Properties predicted by machine learning for real and hypothetical materials (not first-principles results)

ML-r2SCAN predicts that GeC (F-43m, #216) has an average linear thermal expansion coefficient at 300 K of 3 ppm/°C.
ML-r2SCAN predicts that a hafnium carbide contact on cadmium selenide (0001) has an interfacial energy per unit area (γ_int) of 0.0 J m⁻².
ML-r2SCAN predicts that the (100) surface of La2RhAl (Amm2) has a surface energy σ of 0.8 J m⁻².
ML-r2SCAN predicts that Sr4Mg4Ag2Ru (Pmmm) has a K_0 of 32 GPa.
ML-r2SCAN predicts that amorphous silica covered by vanadium (remark: a learned potential made the glass) has a W_sep (unrelaxed) of 2.7 J m⁻².
ML-r2SCAN predicts that Se2Pt3 (Fdd2, #43) has an E_form of -0.2 eV per atom.
ML-r2SCAN+rVV10 gives the (100) surface of Sr2SnGeN4 (C2) an ionization energy of 3.6 eV.
ML-r2SCAN gives HgZnSe2 (Pmn2_1, #31) a low-frequency dielectric constant of 16.
ML-r2SCAN with HSE06 band edges predicts that a vacancy on the Sr sublattice in Li3SrOsN3 (R-3, #148) (in the growth that favours it most) (remark: further charges may be stable) has a defect formation enthalpy with the Fermi energy at midgap of 1.9 eV.
ML-r2SCAN+rVV10 gives rhombohedral Ti5Al2C3(0001) on cubic zinc thioaluminate (110) (remark: this method failed a lab check) a work of interfacial separation of 2.6 J m⁻².
ML-r2SCAN gives amorphous alumina covered by crystalline Ba3TiN4, with 7 interfacial O atoms per nm² (remark: a learned potential made the glass) a W_sep (unrelaxed) of 2.5 J m⁻².
ML-r2SCAN predicts that Sm2Be2SiO7 (P-421m) has a hole effective mass m_p* of 5 m_0.